# Learned estimates of DFT results for real and hypothetical materials

We ran ML-r2SCAN+rVV10 on Y6C2I7 (C2/m) and found that its lowest plasma frequency is 0.59 eV.